Properties predicted by machine learning for real and hypothetical materials:

amorphous Si66Y21La13 oxynitride with 19% N by ML-r2SCAN (remark: a learned potential made the glass) → formation energy E_f -2.83 eV/atom
BeO(10-10)/La2Zr2O7(110) interface by ML-r2SCAN+rVV10 with HSE06 band edges → hole barrier from BeO into La2Zr2O7 -0.77 eV